Values estimated by a neural network for known or invented materials (not simulated directly)

- a-Ge0.36As0.07Te0.32Se0.25: ML-r²SCAN+D3 (remark: a learned potential made the glass) estimated energy gap excluding band tails 1.12 eV
- a-Ge0.58Si0.07Sb0.12Se0.23: ML-r²SCAN+D3 (remark: a learned potential made the glass) estimated energy gap excluding band tails 1.22 eV
- amorphous Si59Al39Y2 oxynitride with 37% N: ML-DFT-HSE06 (remark: a learned potential made the glass) estimated bandgap with tail states 4.47 eV
- a-Sc0.77Ga0.23O1.5: ML-DFT-HSE06 (remark: a learned potential made the glass) estimated bandgap with tail states 4.89 eV
- a-Ge0.17Sb0.06S0.77: ML-DFT-HSE06 (remark: a learned potential made the glass) estimated energy gap excluding band tails 2.90 eV
- a-Si0.42Al0.4Y0.18O1.71: ML-DFT-r2SCAN (remark: a learned potential made the glass) estimated bandgap with tail states 4.56 eV
- amorphous As66Te34: ML-r²SCAN+D3 (remark: a learned potential made the glass) estimated energy gap excluding band tails 1.08 eV
- amorphous Ta42Al41Sr11Si6 oxide: ML-DFT-HSE06 (remark: a learned potential made the glass) estimated bandgap with tail states 5.03 eV
- a-Si0.08As0.51Te0.41: ML-DFT-HSE06 (remark: a learned potential made the glass) estimated energy gap excluding band tails 1.49 eV
- amorphous Y49As33Sr18 oxide: ML-DFT-HSE06 (remark: a learned potential made the glass) estimated bandgap with tail states 4.85 eV
- a-Sc0.37Mg0.32Si0.21Sr0.1O1.395: ML-DFT-HSE06 (remark: a learned potential made the glass) estimated bandgap with tail states 5.25 eV
- a-Si0.61La0.39O1.805: ML-DFT-HSE06 (remark: a learned potential made the glass) estimated bandgap with tail states 5.80 eV